monolayer SnS2 on VTe2 by ML-r2SCAN+rVV10 -> work of separation without relaxation 0.26 J/m²
47.1Al<sub>2</sub>O<sub>3</sub>-52.9TiO<sub>2</sub> glass (mol%) by ML-r2SCAN with HSE06's shift (remark: a learned potential made the glass; this method failed a lab check) -> predicted Tauc-plot optical bandgap 4.27 eV
Ti11RuFe24 (R-3m), (10-11) surface by ML-r²SCAN -> workfunction 3.81 eV
Ta3Al2ZnRe3Rh3 (F-43m), (111) surface by ML-r²SCAN -> E<sub>surf</sub> 2.59 J/m²
tetragonal ScSb<sub>3</sub>Se<sub>6</sub> (I-4m2, tetragonal) by ML-r2SCAN+rVV10 -> predicted band gap E<sub>g</sub> 0.77 eV
amorphous Si76Mg15Sr9 oxide by ML-r²SCAN (remark: a learned potential made the glass) -> predicted band gap E<sub>g</sub> including band-tail states 4.44 eV
(001)-oriented tetragonal BaCaCo<sub>2</sub>O<sub>5</sub> surface (P4/mmm, tetragonal) by ML-r2SCAN+U -> E<sub>surf</sub> 0.82 J/m²
tetragonal Rb<sub>2</sub>AtAgF<sub>2</sub> (P4mm, tetragonal) by ML-r2SCAN+rVV10 -> predicted band gap E<sub>g</sub> 2.08 eV
GaP(110) with a CoSn<sub>2</sub> overlayer by ML-r2SCAN with HSE06 band edges (remark: this method failed a lab check) -> n-SBH 1.30 eV
Ge<sub>10</sub>As<sub>13</sub>Si<sub>19</sub>S<sub>58</sub> glass by ML-r2SCAN with HSE06's shift (remark: a learned potential made the glass; this method failed a lab check) -> predicted Tauc-plot optical bandgap 2.25 eV
Na(111)/TeO<sub>3</sub>(11-20) stack by ML-r2SCAN+rVV10 with HSE06 band edges (remark: this method failed a lab check) -> n-SBH -0.28 eV
La2Zn2Al (C2/c) by ML-r2SCAN, quasi-harmonic to first order -> direction-averaged linear expansion coefficient α<sub>L</sub>(300 K) computed with the r2SCAN functional 13.8 ppm/°C